ML-r²SCAN predicts that melt-quenched amorphous B27Fe55Zr18 (remark: a learned potential made the glass) has a density of 6.97 g/cm³. ML-r2SCAN+rVV10 predicts that amorphous Ge19Ga47Sb12Te22 (remark: a learned potential made the glass) has a density of 5.51 g/cm³. ML-r2SCAN+rVV10 predicts that glassy Si0.75Zr0.25OxNy (N/(N+O) = 0.26) (remark: a learned potential made the glass) has a density of 3.23 g/cm³. ML-r2SCAN+rVV10 predicts that amorphous Al33Ti29Y23Si15 oxide (remark: a learned potential made the glass) has a density of 3.79 g/cm³. ML-r2SCAN+rVV10 predicts that glassy Ge7Se51Te42 (remark: a learned potential made the glass) has a density of 4.99 g/cm³. ML-r2SCAN+rVV10 gives glassy Si0.61Al0.15Mg0.13B0.11OxNy (N/(N+O) = 0.13) (remark: a learned potential made the glass) a density of 2.51 g/cm³. ML-r2SCAN+rVV10 gives glassy Si0.87La0.08B0.05OxNy (N/(N+O) = 0.45) (remark: a learned potential made the glass) a density of 3.02 g/cm³. ML-r2SCAN+rVV10 gives glassy Al0.79Si0.16Te0.05O1.605 (remark: a learned potential made the glass) a density of 3.24 g/cm³. ML-r2SCAN+rVV10 gives glassy Al0.95Ba0.05O1.475 (remark: a learned potential made the glass) a density of 3.32 g/cm³. ML-r2SCAN+rVV10 predicts that glassy Al0.75Ti0.25OxNy (N/(N+O) = 0.5) (remark: a learned potential made the glass) has a density of 3.40 g/cm³. ML-r2SCAN+rVV10 gives glassy Hf0.59La0.23Y0.18OxNy (N/(N+O) = 0.24) (remark: a learned potential made the glass) a density of 7.98 g/cm³. ML-r2SCAN+rVV10 gives amorphous As24Te6Ge70 (remark: a learned potential made the glass) a density of 5.23 g/cm³. ML-r2SCAN+rVV10 predicts that glassy Ge6Sb17Te77 (remark: a learned potential made the glass) has a density of 5.78 g/cm³. ML-r²SCAN predicts that amorphous Fe62Hf21Y12C5 (remark: a learned potential made the glass) has a density of 8.80 g/cm³. ML-r2SCAN+rVV10 predicts that glassy In2O3-TiO2 (45 mol% TiO2, balance In2O3) (remark: a learned potential made the glass) has a density of 6.12 g/cm³. ML-r2SCAN+rVV10 predicts that amorphous Na26Sn14Te60 (remark: a learned potential made the glass) has a density of 5.24 g/cm³. ML-r2SCAN+rVV10 gives glassy B0.38Si0.37Sr0.25OxNy (N/(N+O) = 0.5) (remark: a learned potential made the glass) a density of 3.07 g/cm³. ML-r2SCAN+rVV10 gives glassy Li32Sb15Te53 (remark: a learned potential made the glass) a density of 5.06 g/cm³. ML-r2SCAN+rVV10 gives glassy Si0.78Ti0.16Nb0.06O2.03 (remark: a learned potential made the glass) a density of 2.48 g/cm³. ML-r2SCAN+rVV10 predicts that amorphous Hf73Ta15Co12 oxide (remark: a learned potential made the glass) has a density of 8.97 g/cm³. ML-r2SCAN+rVV10 gives glassy Hf0.84Ti0.08P0.08O2.04 (remark: a learned potential made the glass) a density of 8.41 g/cm³. ML-r²SCAN gives melt-quenched amorphous P12Pt11W77 (remark: a learned potential made the glass) a density of 16.65 g/cm³. ML-r2SCAN+rVV10 gives glassy Sn0.4Zn0.34In0.26O1.53 (remark: a learned potential made the glass) a density of 6.45 g/cm³. ML-r2SCAN+rVV10 predicts that glassy Ta2O5-Al2O3-HfO2-WO3 (28.3 mol% HfO2, 22.8 mol% Al2O3 and 14.2 mol% WO3, balance Ta2O5) (remark: a learned potential made the glass) has a density of 6.75 g/cm³.